ML-HSE06+SOC predicts that the GaSb/Al0.375In0.625P interface, coherently strained to (001)-oriented InAs0.25P0.75 (remark: this method failed a lab check) has an electron barrier from the first layer into the second of -0.13 eV.
ML-r²SCAN gives Al13 As12 Pd3 Rh10 Y1 (P-3m1, trigonal) a bulk modulus of 140 GPa.
an ML model of a dielectric-dependent hybrid+SOC gives the SrZrO3/LaSc0.5Al0.5O3 interface, coherently strained to (001)-oriented SrTiO3 (remark: this method failed a lab check) a hole barrier from the first layer into the second of -0.40 eV.
ML-r²SCAN predicts that Mg1 O24 Ta6 Zr4 (Pc, monoclinic) has a hole mass of 5.8 m_e.
ML-r²SCAN gives the Ni1 Tc2 Ti3 (0001) surface (P-3m1, trigonal) a work function of 3.92 eV.
ML-r²SCAN gives CdZnTe2 (110) covered by Au2Bi an interface energy of 0.39 J/m².
ML-r2SCAN+rVV10 gives Al2 O5 Te1 (C2/c, monoclinic) an estimated band gap of 3.28 eV.
ML-DD-RSH-CAM gives Zr on Y's site in Y5ScN6 (C2/m) (remark: further charges may be stable) a transition level above valence band (+1/0) of 1.14 eV.